ML estimates for known or invented materials:

rhombohedral CrRbS2(01-15) slab [#166]; ML-r2SCAN; surface formation energy 0.5 J/m2
triclinic C22H12N2O2S [#2]; ML-r2SCAN (remark: without LO-TO splitting); highest phonon wavenumber at q = 0 (without LO–TO splitting) 3142 cm⁻¹
rhombohedral GeTe(11-20) with a cubic BaSnO3(100) overlayer; ML-r2SCAN+rVV10 with HSE06 band edges; valence band lineup (BaSnO3 measured from GeTe) -2.8 eV
a-Si–B–Al–O–N (24.7 at.% Si, 11.8 at.% B, 1.5 at.% Al, 47.8 at.% O and 14.3 at.% N); ML-r2SCAN+rVV10 (remark: a learned potential made the glass); E_form -2.3 eV per atom
amorphous Ta61Si39 oxynitride with 10% N; ML-r2SCAN+rVV10 (remark: a learned potential made the glass); Young's modulus 88 GPa
C in Ru at 600 K; ML-r2SCAN; GB segregation free energy -1.1 eV
crystalline TiAlC2/a-HfO2; ML-r2SCAN (remark: a learned potential made the glass; this method failed a lab check); EWF 3.6 eV
BaHf0.25Sn0.75O3/LaScO3 on BaHf0.25Sn0.75O3(001); an ML model of a dielectric-dependent hybrid + SOC (remark: this method failed a lab check); conduction band lineup (LaScO3 measured from BaHf0.25Sn0.75O3) 2.1 eV
tetragonal Pd5Ir12Ga5Cr8(310) slab [#109]; ML-r2SCAN+rVV10; surface formation energy 2.5 J/m2
a-Hf–Al–Ga–O (26.7 at.% Hf, 5.5 at.% Al, 2.4 at.% Ga and 65.3 at.% O); ML-r2SCAN+rVV10 (remark: a learned potential made the glass); E_form -3.6 eV per atom
tetragonal BaTiO3(100) with a monoclinic XeF4(10-2) overlayer, fit 3; ML-r2SCAN+rVV10 with HSE06 band edges; valence band lineup (XeF4 measured from BaTiO3) -1.6 eV
HfPt3/H-terminated diamond(110); ML-r2SCAN with HSE06 band edges (remark: this method failed a lab check); Schottky barrier to the conduction band 4.9 eV